Surrogate-model predictions

{"compound": "cuprite Cu2O", "system": "In(i), q = +1", "method": "estimated r2SCAN", "migration barrier [eV]": 0.32}
{"compound": "zinc-blende InP", "system": "Cr interstitial, q = +2", "method": "ML-HSE06", "migration enthalpy [eV]": 0.98}
{"compound": "garnet Y3Al5O12", "system": "O-site S with an adjacent O vacancy in the 0 charge state", "method": "ML-estimated r2SCAN", "energy barrier for diffusion (excluding formation) [eV]": 3.61}
{"compound": "SiC", "space_group": "F-43m", "system": "vacancy-mediated cobalt diffusion, 3C, on Si's site, paired with a vacancy of Si, charge +1", "method": "estimated r2SCAN", "migration barrier [eV]": 5.53}
{"compound": "LaAlO3", "space_group": "R-3c", "system": "migration of interstitial Mo, rhombohedral, charge +3", "method": "ML-predicted HSE06", "kinetic barrier to long-range diffusion [eV]": 2.07}
{"compound": "ZnTe", "space_group": "F-43m", "system": "-1 state of the H interstitial, zinc-blende", "method": "ML-estimated HSE06", "kinetic barrier to long-range diffusion [eV]": 0.87}
{"compound": "CaF2", "system": "As_F + V_F complex with charge -1, fluorite-type", "method": "ML-HSE06", "diffusion barrier [eV]": 2.14}
{"compound": "α-Al2O3", "system": "+1 state of vacancy-assisted As on O sites (with V_O)", "method": "ML-r2SCAN", "activation energy for migration [eV]": 3.07}
{"compound": "Au", "system": "Ag_Au–V_Au pair, fcc", "method": "ML-r2SCAN", "diffusion barrier [eV]": 0.84}
{"compound": "GaN", "system": "Ag interstitial in charge state +2, wurtzite", "method": "surrogate r2SCAN", "activation energy for migration [eV]": 0.8}
{"compound": "WS2", "system": "+3 state of diffusing La interstitials, bulk 2H", "method": "ML-estimated r2SCAN", "migration barrier [eV]": 1.52}
{"compound": "ZrO2", "space_group": "P42/nmc", "system": "interstitial Ti atom in the +2 charge state, tetragonal", "method": "surrogate HSE06", "migration barrier [eV]": 2.12}
{"compound": "Ag", "space_group": "Fm-3m", "system": "Na migration by the vacancy mechanism, fcc, on Ag's site, paired with a vacancy of Ag", "method": "ML-r2SCAN", "migration energy [eV]": 0.71}
{"compound": "α-quartz SiO2", "system": "vacancy-assisted P on O sites (with V_O) with charge +1", "method": "estimated HSE06", "migration barrier [eV]": 4.03}
{"compound": "YOF", "space_group": "R-3m", "system": "interstitial Fe with charge +2, rhombohedral", "method": "ML-r2SCAN", "migration enthalpy [eV]": 2.08}
{"compound": "Mo", "system": "B on Mo moving with a neighbouring V_Mo, bcc", "method": "ML-r2SCAN", "energy barrier for diffusion (excluding formation) [eV]": 1.46}